# Estimates from a network trained on simulations (not first-principles results)

Formula, Space group, System, Functional, Remark, VBM depth below vacuum [eV]
Sm(NH2SrF3)3·2H2O, "P-1, triclinic", "(01-1)-oriented surface, from the bulk band edges", ML-r2SCAN+rVV10, 4f levels left out, 6.75
YAlB2O6, "P2_12_12_1, orthorhombic", "(001)-oriented surface, from the bulk band edges", ML-r2SCAN meta-GGA, -, 7.51
CaLa2Al2TiO9, "P3c1, trigonal", "(10-10)-oriented surface, from the bulk band edges", ML-HSE06 hybrid DFT, -, 6.51
Na2Si2Se5, "C2/c, monoclinic", "(110)-oriented surface, from the bulk band edges", ML-r2SCAN+rVV10, -, 5.68
La4Y2Se3S6, "Fdd2, orthorhombic", "(100)-oriented surface, from the bulk band edges", ML-r2SCAN meta-GGA, -, 5.28
C10H12MnN2O6, C2/c, "(100) surface, from the bulk band edges", ML-HSE06 hybrid DFT, -, 5.18
PbV2O6, C2/m, "(010) surface, from the bulk band edges", ML-r2SCAN meta-GGA, -, 6.80
Na3PS4, "Pnma, orthorhombic", "(211)-oriented surface, from the bulk band edges", ML-r2SCAN+rVV10, -, 5.15
SrCaMgSbP, P1, "(2-10) surface, from the bulk band edges", ML-HSE06 hybrid DFT, -, 3.64
Sr3Sn2O7, "Cmcm, orthorhombic", "(001)-oriented surface, from the bulk band edges", ML-HSE06 hybrid DFT, -, 7.23
DyZnAsO, R-3m, "(10-11) surface, from the bulk band edges", ML-r2SCAN meta-GGA, 4f levels left out, 3.69
AlN, Fm-3m, "(100) surface, from the bulk band edges", ML-r2SCAN meta-GGA, -, 4.75
BiV3O9, "C2/c, monoclinic", "(100)-oriented surface, from the bulk band edges", ML-HSE06 hybrid DFT, -, 8.85
LiSmO2, P21/c, "(102) surface, from the bulk band edges", ML-HSE06 hybrid DFT, 4f levels left out, 5.57
SrNi2V2O8, "R-3, rhombohedral", "(0001)-oriented surface, from the bulk band edges", ML-HSE06 hybrid DFT, -, 6.37
MgBaZn2S4, "I-42m, tetragonal", "(001)-oriented surface, from the bulk band edges", ML-r2SCAN meta-GGA, -, 5.88
BiCuS2, "C2/m, monoclinic", "(001)-oriented surface, from the bulk band edges", ML-r2SCAN meta-GGA, -, 5.09
Rb7RaLi11Tl7Bi9, "P1, triclinic", "(120)-oriented surface, from the bulk band edges", ML-r2SCAN meta-GGA, -, 3.21
C23H38N2O, C2, "(001) surface, from the bulk band edges", ML-r2SCAN+rVV10, -, 4.57
Na2Bi4Ag4Se9, C2/m, "(20-1) surface, from the bulk band edges", ML-HSE06 hybrid DFT, -, 4.72
Mg23SnMo8N32, Cm, "(11-1) surface, from the bulk band edges", ML-HSE06 hybrid DFT, -, 4.18
Tb2O3, P-3m1, "(0001) surface, from the bulk band edges", ML-r2SCAN meta-GGA, 4f levels left out, 6.42
ordered CdSe0.5S0.5, "Pmc2_1, orthorhombic", "(110)-oriented surface, from the bulk band edges", ML-r2SCAN+rVV10, -, 6.12
KMnAlO4, P2/m, "(100) surface, from the bulk band edges", ML-r2SCAN+U, -, 2.49
RbLiHgF6, P312, "(0001) surface, from the bulk band edges", ML-r2SCAN meta-GGA, -, 7.21
SrHf(PO4)2, "C2/m, monoclinic", "(101)-oriented surface, from the bulk band edges", ML-r2SCAN meta-GGA, -, 7.91
BeS, "P6_3mc, hexagonal", "(11-20)-oriented surface, from the bulk band edges", ML-HSE06 hybrid DFT, -, 7.00
CsLiRuF6, "P312, trigonal", "(10-10)-oriented surface, from the bulk band edges", ML-HSE06 hybrid DFT, -, 6.59
RaH2, Pnma, "(001) surface, from the bulk band edges", ML-r2SCAN meta-GGA, -, 4.06
Sn9O4Br10, "P4/n, tetragonal", "(111)-oriented surface, from the bulk band edges", ML-r2SCAN+rVV10, -, 6.01
Cs3AlP2, "Ibam, orthorhombic", "(101)-oriented surface, from the bulk band edges", ML-HSE06 hybrid DFT, -, 2.24
SrLaCuS3, "Pnma, orthorhombic", "(100)-oriented surface, from the bulk band edges", ML-HSE06 hybrid DFT, -, 5.48